A fitted model's guesses for known or invented materials:

Formula  Symmetry  Functional  Largest thickness-shear coupling k² [%]
Ba4Ga6Te12S  Pc, #7  ML-r2SCAN  0.4
Ba2Be2Cd4Sn4Sb9As3  Cc, #9  ML-r2SCAN+rVV10 and r2SCAN  0.6
YNb4O10  P1, #1  ML-r2SCAN  3.4
C6Li6SrF2N2O  Pc  ML-r2SCAN+rVV10 and r2SCAN  3.5
ZnSiAs2 (zinc silicon arsenide)  I-42d, #122  ML-r2SCAN  0.2
MgGa2Te4  I-4, #82  ML-r2SCAN+rVV10 and r2SCAN  0.3
Mg4ZnO5  R3m, #160  ML-r2SCAN  9.3
Nd3MnAlS7  P6_3, #173  ML-r2SCAN and HSE06  15.9